To the reader: each result here is what a machine-learned model estimates the named functional would give, not a calculation or measurement. Some random noise has been added.

Turning to Na(110) bonded to rhombohedral perovskite-type LaAlO3(10-10) with 8.6 atoms of H per square nanometre in between (remark: this method failed a lab check: a work of adhesion's change between two substrates), the ML-r2SCAN+rVV10 relaxed film-substrate work of separation amounts to about 1.1 J/m2.
Note that the ML-r2SCAN+rVV10 work of separation after relaxation for the Ag(111)/TiSi2(111) (C49 structure) boundary decorated with N at 1/4 monolayer coverage (remark: this method has passed no lab check, and failed one on pairs that react) is 1.58 J/m2.
With the ML-r2SCAN functional, the interfacial segregation energy (energy at the preferred interface site, taking the semiconductor interior as zero) for YH2 (relaxed from COD 9009050) on Si(001) with a single Co interstitial at the interface (remark: an idealized interface) works out to -1.4 eV.
Turning to a vacancy whose nearest neighbours include one Se and two Al in Si (remark: all defects neutral), the ML-HSE06 total vacancy-dopant binding energy amounts to 5.2 eV.
Using ML-HSE06, we find that the association energy (energy released on pairing, with all species neutral) for the P-on-Ti substitution immediately neighbouring an interstitial S atom in tetragonal SrTiO3 is 3.63 eV.
With exchange and correlation described by ML-r2SCAN, the interfacial work of separation (both surfaces relaxed, impurity retained by the one that binds it more strongly) for Fe(110) on Pd-ended PdCoO2(0001) (delafossite structure) with 0.75 ML of Mn trapped beneath the film (remark: not checked against measurements) is about 4.75 J/m2.
With the ML-r2SCAN functional, the interface segregation energy (lowest-energy interface site minus semiconductor bulk site) for interstitial Mo at the Ni2Si/SiGe(110) interface (remark: an idealized interface) works out to about -1.9 eV.
For a vacancy with one Se and one B on neighbouring lattice sites in germanium (remark: all defects neutral), the ML-HSE06 total binding energy is about 2.64 eV.
As for the Pt(111)/tetragonal zirconia-type ZrO2(001) stack with an amount of Zr equivalent to 1/2 ML between the layers (remark: not checked against measurements), the relaxed film-substrate work of separation with ML-r2SCAN comes out at 1.76 J/m2.
Note that the ML-HSE06 defect binding energy (pair and separate parts all uncharged, positive means bound) for bulk hexagonal BN with one Ru atom in place of a host B atom sitting right next to one Se atom in place of a host N atom is 3.7 eV.
We report the ML-r2SCAN+rVV10 separation energy per unit area (after relaxation, impurity kept on the side that minimizes the energy) for a film of Pt(001) on thortveitite-type Y2Si2O7(110) with a sheet density of 7.6e14 H atoms per cm² at the interface (remark: this method failed a lab check: a work of adhesion's change between two substrates) as 0.56 J/m2.
The table lists the ML-r2SCAN+rVV10 impurity-modified work of separation for the CuZn(110)/N-ended tungsten carbide-type TaN(0001) stack with 6.7e14 B atoms per square centimetre between the layers (remark: this method has passed no lab check, and failed one on pairs that react) as about 1.33 J/m2.
The interstitial-to-cluster binding energy obtained with ML-HSE06 for the complex formed when the Ni_i defect joins a single Mg2V defect in Ge (Fd-3m) (remark: all defects neutral) is 1.36 eV.
Question: For substitutional Mn on the Si site next to the Cu interstitial in Si (Fd-3m), what is the defect binding energy (pair and separate parts all uncharged, positive means bound) in ML-HSE06? Answer: 1.8 eV.
